Source of all values: a machine-learned model estimating the named method's output, not calculations or measurements. Some random noise has been added.

Property: separation energy per unit area (after relaxation, impurity kept on the side that minimizes the energy); system: Pd(111) on HfO2(111) (baddeleyite structure) with C at 0.87 monolayer coverage trapped beneath the film (remark: not checked against measurements); estimated r2SCAN value: about 0.03 J/m².
Going by estimated r2SCAN+rVV10, the relaxed work of separation (impurity left on the energetically preferred surface) for Ag(111) in contact with W-ended WC(0001) (tungsten carbide structure) across an interface containing F impurities at 1.2e15 cm⁻² (remark: this method has passed no lab check, and failed one on pairs that react) should be 0.6 J/m2.
For the Ag(111)/TiSi2(111) (C49 structure) interface after the addition of 6.8 N atoms per square nanometre (remark: not checked against measurements), estimated r2SCAN gives the relaxed work of separation (cost per unit area of detaching the film, with the impurity on the more favourable face) as 0.85 J/m².
For the Ag(111)/anti-rutile-type Ti2N(101) boundary decorated with 9.7 N atoms per square nanometre (remark: not checked against measurements), the relaxed separation energy per unit area at the estimated r2SCAN level of theory is 1.1 J/m².
Using estimated r2SCAN, we find that the interfacial work of separation (both surfaces relaxed, impurity retained by the one that binds it more strongly) for Sn(100) on ZrN(001) (rock salt structure) with a sheet density of 1.9e14 Cl atoms per cm² trapped beneath the film (remark: not checked against measurements) is about 0.5 J/m2.
Entry for the NiAl(110)/ThO2(111) (fluorite structure) boundary decorated with C at a coverage of 0.75 ML (remark: this method failed a lab check: a work of adhesion's change between two substrates): estimated r2SCAN+rVV10 interfacial work of separation (both surfaces relaxed, impurity retained by the one that binds it more strongly) = 0.4 J/m².
The estimated r2SCAN result for the relaxed adhesion energy (work per area to split the interface, minimized over which surface keeps the impurity) of the Cr(110)/Zr-ended Zr2SnC(0001) (211 MAX structure) stack with Mg at a coverage of 0.19 ML between the layers (remark: not checked against measurements) is 2.7 J/m².
Estimated r2SCAN+rVV10 predicts the relaxed work of separation (impurity left on the energetically preferred surface) for Cr(110) in contact with Ta2C(0001) (anti-CdI2 structure) across an interface containing Cl at a dose of 6.5e14 cm^-2 (remark: this method has passed no lab check, and failed one on pairs that react) to be 0.7 J/m².
With estimated r2SCAN+rVV10, the relaxed separation work for a layer of Au(001) on a substrate of rutile-type SnO2(100) with Cl at 3.3 atoms per nm² sandwiched between them (remark: this method failed a lab check: a work of adhesion's change between two substrates) is 0.6 J/m2.
The value we adopt for the estimated r2SCAN relaxed separation work (lower of the values for leaving the impurity on the film or on the substrate) of K(110) in contact with anti-CdI2-type Ta2C(01-11) across an interface containing H at 1.6 atoms per nm² (remark: not checked against measurements) is 0.7 J/m2.
With the estimated r2SCAN functional, the film-substrate work of separation (including relaxation, with the impurity remaining on the surface where it is more stable) for an interface holding a sheet density of 6.2e14 Si atoms per cm² between Os(0001) and C54-type TiSi2(010) (remark: not checked against measurements) works out to 2.96 J/m².
Using estimated r2SCAN+rVV10, we find that the film-substrate work of separation (including relaxation, with the impurity remaining on the surface where it is more stable) for the Mo(110)/Ru-ended caesium chloride-type RuSi(111) boundary decorated with 6.8e14 atoms/cm² of O (remark: this method has passed no lab check, and failed one on pairs that react) is 2.37 J/m².
The short answer is that the estimated r2SCAN+rVV10 relaxed work of separation (impurity left on the energetically preferred surface) for the NiAl(110)/CoSi2(111) (fluorite structure) boundary decorated with a sheet density of 7.2e14 S atoms per cm² (remark: this method has passed no lab check, and failed one on pairs that react) is 0.6 J/m2.
Within the estimated r2SCAN approximation, the separation energy per unit area (after relaxation, impurity kept on the side that minimizes the energy) for the Zr(0001)-on-Hf-ended aluminium diboride-type HfB2(0001) interface carrying an amount of Zr equivalent to 3/4 ML (remark: not checked against measurements) takes the value about 3.6 J/m2.
In this work, the work of separation for a film of Ta(110) on MoSi-ended Mo3Si(001) (A15 structure) with N impurities at 1.3e15 cm⁻² at the interface (remark: not checked against measurements) at the estimated r2SCAN level is 2.0 J/m2.
